1. Sc2Ti2O7 [C2/m], substitutional Mn impurity at the Ti site: an ML model of the study of a defect (r2SCAN, against HSE06's band edges) (remark: further charges may be stable) defect formation energy E_f (E_F at midgap, most favorable chemical potentials) 0.81 eV
2. MgZn2Te3 [Cc], Tm on Zn's site, in the growth that favours it most: ML-r2SCAN+rVV10 with HSE06 band edges (remark: further charges may be stable) defect formation energy E^f for a mid-gap Fermi level 1.43 eV
3. CsLiWSe4 [I-4], Cs monovacancy, at the defect's most favorable μ limit: ML-r2SCAN+rVV10 with HSE06 band edges (remark: further charges may be stable) defect formation energy E^f for a mid-gap Fermi level 0.83 eV
4. Rb2Sc2HfS6 [C2/m], substitutional Br impurity at the S site, at the defect's most favorable μ limit: ML-r2SCAN+rVV10 with HSE06 band edges (remark: further charges may be stable) defect formation energy E^f for a mid-gap Fermi level -0.17 eV